1. rhombohedral Sc2CaO4 [R-3m, no. 166]: ML-r²SCAN+rVV10 hole effective mass along the c axis 1.68 m_0
2. tetragonal Ti2AlSiPd17 [P4/mmm, no. 123]: ML-r2SCAN stiffness coefficient c12 163 GPa
3. CePd2Al8 [C2/m]: ML-r2SCAN absorption cross section per unit volume of a small sphere in water from 400 to 700 nm 12.0 μm²/μm³
4. tetragonal Pd2PrSb2 [I4/mmm, no. 139]: ML-r2SCAN optical reflectivity R at 650 nm 52.2 %
5. rhombohedral Rb3PO3Se [R3c, no. 161]: ML-r²SCAN shifted to the HSE06 gap n at 589 nm 1.72
6. hexagonal SiB [P63/mmc, no. 194]: ML-r2SCAN K 147 GPa
7. MgGe2Se5 [C2/m], Se on Ge's site, in the growth that favours it most: ML-r²SCAN+rVV10 with HSE06 band edges (remark: further charges may be stable) defect formation energy of the 0 charge state for E_F at the valence band edge 1.48 eV
8. orthorhombic BeSiN2(010)/orthorhombic Ta3N5(110) interface: ML-r²SCAN+rVV10 minimum atom–atom distance between film and substrate 1.70 Å
9. tetragonal LaRb2Sb5 [I4/mmm, no. 139]: ML-r²SCAN+rVV10 interband ε_2 at 1 eV 22.6
10. Ca(OH)2 [P-3m1]: ML-r²SCAN+rVV10 and r²SCAN intensity of the strongest IR band 838 km/mol
11. trigonal K3IBr2 [P-3m1, no. 164]: ML-r²SCAN+SOC magnitude of the conduction-band spin splitting 0.0 meV
12. Mo6TaPt [Pm-3]: ML-r2SCAN interband ε_2 at 1.5 eV 48.1
13. tetragonal Zn2LiNaO3 [P42/mnm, no. 136]: ML-r2SCAN electron m* (∥ c) 0.35 m_0
14. cubic NbPaMg2O6 [F-43m, no. 216]: ML-r2SCAN largest phonon band gap 26 cm^-1
15. orthorhombic Ge2O7Te [Pmn21, no. 31]: ML-r²SCAN+rVV10 and r²SCAN electron Fröhlich parameter α_e 1.93
16. triclinic Ga2MnTeO3 [P1, no. 1]: ML-r²SCAN+rVV10 and PBEsol+U maximum longitudinal piezoelectric strain constant 9.1 pC/N